Estimated by a model fitted to DFT

[ML-r²SCAN+rVV10] I4/mcm TlInTe2(110) on I-42d AgAlSe2(110): work of separation per unit area = 0.81 J/m²
[ML-r²SCAN+rVV10] P6_3/mmc Zr(0001)/Fm-3m CaF2(110) interface (remark: this method failed a lab check: work of separation): work of separation per unit area = 0.94 J/m²
[ML-r²SCAN+rVV10] Pnma HfSi(210)/Fd-3m Y2Ti2O7(100) interface (remark: this method failed a lab check: work of separation): work of separation per unit area = 1.18 J/m²
[ML-r²SCAN+rVV10] P63/mmc Er(10-10) on P63/mmc Tl(10-10): work of separation per unit area = 2.09 J/m²